Read every value below as a machine-learned estimate of what the stated method would give, not as a calculation or measurement. Some random noise has been added.

The value we adopt for the ML-predicted DFT-HSE06 pair binding energy (positive = bound) for neutral defects of the Cl-Mo pair ($\mathrm{Cl_{Ge}}$–$\mathrm{Mo_{Ge}}$) in diamond-cubic germanium (Fd-3m, No. 227) is 2.2 eV.
Here the relaxed adhesion energy (work per area to split the interface, minimized over which surface keeps the impurity) for Pb(001)/anti-rutile-type Ti2N(111) with 13.5 Mg atoms per square nanometre between film and substrate (remark: this method has passed no lab check, and failed one on pairs that react) is given by ML-predicted r²SCAN+rVV10 as about 1.41 J/m^2.
Question: For the Sn-Al pair (Sn_Ge–Al_i) in zinc blende SiGe (an ordered alloy), what is the pairing energy (neutral defects, positive = bound) in ML-predicted DFT-HSE06? Answer: 0.4 eV.
With exchange and correlation described by ML-predicted DFT-HSE06, the complex binding energy for neutral pair from neutral constituents (positive if bound) for a pair made of a Sb-for-O substitution and an As-for-O substitution in α-SnO (P4/nmm) is 0.9 eV.
With ML-predicted r²SCAN+rVV10, the work of separation after relaxation for NiAl(110) bonded to Si-ended 312 MAX-type Ti3SiC2(0001) with 6.7 atoms/nm² of S in between (remark: this method has passed no lab check, and failed one on pairs that react) is 1.2 J/m^2.
The relaxed interfacial work of separation that ML-predicted DFT-r2SCAN assigns to a film of AgMg(110) on TiSi-ended Mn5Si3-type Ti5Si3(10-11) with 4.9 atoms of P per square nanometre at the interface (remark: not checked against measurements) is 1.2 J/m^2.
ML-predicted DFT-HSE06 puts the complex binding energy (positive means attraction) for neutral pair from neutral constituents for the (Zr(i) + Al(Zn)) complex in TeZn at about 0.4 eV.
If ML-predicted DFT-HSE06 is used for the Zr_i defect trapped by a cluster of one C substituted next to a vacancy in Ge (germanium) (remark: all defects neutral), the resulting binding energy of the added interstitial is about 4.8 eV.
If ML-predicted DFT-HSE06 is used for Si on O's site next to Ta on Ti's site in anatase TiO2 (I41/amd), the resulting binding energy (positive if they attract) (between neutral defects) is 0.9 eV.
Result for an interstitial Al atom neighboring an interstitial Cu atom in zinc blende SiGe (F-43m, an ordered alloy), ML-predicted DFT-HSE06 level, binding energy (positive if they attract) (between neutral defects): about 0.53 eV.
